A fitted model's guesses for real and hypothetical materials (not first-principles results):

| compound | space group | functional | remark | result |
|---|---|---|---|---|
| La2PtAl8 | No. 123 | ML-r2SCAN | - | K_0 80 GPa |
| junction between Hg0.375Zn0.625S and Si0.9375Ge0.03125Sn0.03125, coherently strained to (001)-oriented Si0.75Ge0.25 | - | ML-HSE06 + SOC | this method failed a lab check | valence band step from Si0.9375Ge0.03125Sn0.03125 to Hg0.375Zn0.625S -0.8 eV |